Compound & Space group & Method & Remark & Result \\
\hline
MgF₂(100) [P4₂/mnm] deposited on Cu₃TaS₄(110) [P4̄3m] & - & ML-r²SCAN+rVV10 & this method failed a lab check & work of separation W_sep 0.4 J m-2 \\
Mo₂IrAl₃ & No. 29 & ML-r2SCAN & - & formation energy from the elements -0.5 eV per atom \\